crystal	space group	system	functional	remark	result
CuZn(110) on NaCl(110) (rock salt structure)	-	-	ML-r²SCAN+rVV10 with HSE06 band edges	-	electron barrier 2.98 eV
Imm2 Cu2SnTe3(121) on C2/m Ga2O3(100)	-	-	ML-r²SCAN+rVV10	this method failed a lab check	work of separation 0.30 J/m²
monolayer SnSe2 on In(101)	-	-	ML-r²SCAN+rVV10	-	unrelaxed work of separation 0.88 J/m²
TiN(100) contact to GaSe monolayer	-	-	ML-r²SCAN+rVV10	-	unrelaxed work of separation 0.59 J/m²
Zn₄HfTe	Pnma	-	ML-r²SCAN+rVV10	-	formation energy -0.24 eV/atom
Lu₂O₂(O₂)	C2/m	Cl_O	ML-HSE06	further charges may be stable	transition level above valence band (0/-1) 2.85 eV
Li₃AmV₈O₁₇	Pm	(010) surface plane	ML-r2SCAN	-	surface energy 1.12 J/m2
amorphous Ge49Nb13Te20Se18	-	-	ML-r²SCAN with HSE06's shift	a learned potential made the glass; this method failed a lab check	predicted Tauc gap 0.73 eV
W(100) contact to arsenene monolayer	-	-	ML-r²SCAN+rVV10	-	unrelaxed work of separation 5.23 J/m²
Sr₃Ac₂UN₆	C2/m	at T = 300 K	ML-r2SCAN	-	isotopically pure lattice thermal conductivity 3.5 W/(m K)
Sr₃Hf₃N	Fd3̄m	(211) surface plane	ML-r²SCAN+rVV10	-	surface energy 0.82 J/m2
LaRh	P4/mmm	(211) surface plane	ML-r2SCAN	-	work function 2.67 eV
La₂MgPtO₆	P2₁/c	-	ML-r2SCAN	-	electronic permittivity 5.10
TmTaO₄	I4₁/amd	(101) surface plane, from the bulk band edges	ML-HSE06	4f levels left out	ionization potential 6.86 eV
Mg₄InAsO₈	P1̄	-	ML-r2SCAN	without LO-TO splitting	highest zone-center phonon 727 cm-1
melt-quenched amorphous Ti₀.₂₅Hf₀.₁₅Se₀.₆	-	-	ML-r²SCAN+rVV10	a learned potential made the glass	density 6.18 g/cm³
Zr(0001) on ZrO2(110) (polar orthorhombic hafnia structure)	-	-	ML-r²SCAN+rVV10 with HSE06 band edges	-	electron barrier 1.11 eV
Cd₃SeS₃	P2₁/m	at T = 300 K	ML-r²SCAN+rVV10	-	isotopically pure lattice thermal conductivity 1.35 W/(m K)
amorphous Si64La36 oxynitride with 20% N	-	-	ML-HSE06	a learned potential made the glass	predicted gap with tail states 4.61 eV
VZr on amorphous Al2O3	-	-	ML-r2SCAN	a learned potential made the glass; this method failed a lab check	effective work function 3.63 eV
amorphous Sc₀.₉B₀.₁O₁.₅ deposited on In₂AsP	-	-	ML-r²SCAN with hybrid band edges	a learned potential made the glass; this method failed a lab check	electron barrier 3.11 eV
CuAu(101) on ZnF2(110) (rutile structure)	-	-	ML-r²SCAN+rVV10 with HSE06 band edges	-	electron barrier 1.47 eV
Nb₃NiSi₂	P2₁/m	-	ML-r2SCAN	-	plasma frequency 2.60 eV
monolayer MoSSe (Se side down) on TiTe2	-	-	ML-r²SCAN+rVV10 with HSE06 band edges	this method failed a lab check	electron barrier 1.32 eV